ML-r2SCAN meta-GGA predicts that K2SrV2O7 (P-1, No. 2) has a hole mass of 10.8 m_e.
ML-r2SCAN+rVV10 predicts that glassy Mo92H8 (ρ = 2.746 g/cm³) (remark: a learned potential made the glass) has a formation energy of 0.47 eV/atom.
ML-r2SCAN with HSE06 band edges predicts that substitutional arsenic on the selenium site (AsSe) in Cu3PSe4 (I-42m, No. 121) (in the growth that favours it most) (remark: further charges may be stable) has a formation energy with Fermi level in mid gap of 0.89 eV.
ML-r2SCAN meta-GGA predicts that Se8GaPd2(10-1) (C2/m, No. 12) has a work function of 5.28 eV.
ML-r2SCAN meta-GGA predicts that Au5O(BO3) (C2/c) has an electronic permittivity of 8.1.
ML-r2SCAN+rVV10 predicts that glassy Zr0.5Al0.5O0.7N0.7 (remark: a learned potential made the glass) has a Young's modulus of 159 GPa.
ML-r2SCAN with HSE06 band edges predicts that substitutional chromium on the hafnium site (CrHf) in Hf8Mg7Ti2N18 (P-1, No. 2) (remark: further charges may be stable) has a transition level above valence band (0/-1) of 0.92 eV.
ML-r2SCAN+rVV10 with HSE06 band edges gives P4/mmm TiAl(110) on I-42d CuAlTe2(110) (remark: this method failed a lab check) an electron barrier of 1.26 eV.
ML-r2SCAN meta-GGA gives Mg7In5 (C2/m, No. 12) a bulk modulus of 44.6 GPa.
ML-DFT (PBEsol) gives Sn6Te7Pt3S5 (R-3m, No. 166) a bulk modulus of 39.1 GPa.
ML-r2SCAN meta-GGA gives amorphous Al67Zr23Ta10 oxide (remark: a learned potential made the glass) a static dielectric constant of 13.0.
ML-HSE06 with spin–orbit coupling gives In0.9375Ga0.0625As0.5P0.5/InGaAs (12.5% In), (001) orientation, at the in-plane lattice constant of GaAs (remark: this method failed a lab check) a hole barrier from the first layer into the second of -0.01 eV.
ML-DD-RSH-CAM with spin-orbit coupling gives ZnAlAsTe (Pmn21, No. 31) a predicted band gap of 2.37 eV.
ML-r2SCAN0 gives Rb4Re2O9 (C2/c, No. 15) (remark: without LO-TO splitting) a highest zone-center phonon of 975 cm-1.
ML-r2SCAN meta-GGA gives Sm4AlInGa4 (P-4m2, No. 115) (remark: 4f levels left out) a predicted band gap of 0.00 eV.
ML-r2SCAN+rVV10 predicts that Fm-3m NiSi2(110) on Fd-3m C(110) (remark: this method failed a lab check) has a work of separation of 4.02 J/m².